# Machine-learning estimates for possibly hypothetical materials (not first-principles results)

With ML-r2SCAN+rVV10, we obtain for amorphous Ti60W40 oxynitride with 11% N (remark: a learned potential made the glass) a density of 5.19 g/cc.
Calculations on a-Zn-W-O (cation ratio Zn:W = 85:15) with ML-r2SCAN+rVV10 (remark: a learned potential made the glass) yield a density of 6.01 g/cc.
Calculations on Ta-W-B-Si metallic glass (21 at.% W, 18 at.% B and 6 at.% Si, balance Ta) with ML-DFT-r2SCAN (remark: a learned potential made the glass) yield a density of 15.34 g/cc.
Calculations on amorphous Sn75S17In8 oxide with ML-r2SCAN+rVV10 (remark: a learned potential made the glass) yield a density of 5.85 g/cc.
Calculations on a-Hf-Ga-Ge-O (cation ratio Hf:Ga:Ge = 77:12:11) with ML-r2SCAN+rVV10 (remark: a learned potential made the glass) yield a density of 8.48 g/cc.
Calculations on amorphous Ti36Al32Hf32 oxide with ML-r2SCAN+rVV10 (remark: a learned potential made the glass) yield a density of 5.77 g/cc.
With ML-r2SCAN+rVV10, we obtain for amorphous Cr44Ba24Zn18Zr14 oxide (remark: a learned potential made the glass) a density of 4.98 g/cc.
Calculations on amorphous Zr79B21 oxynitride with 20% N with ML-r2SCAN+rVV10 (remark: a learned potential made the glass) yield a density of 5.05 g/cc.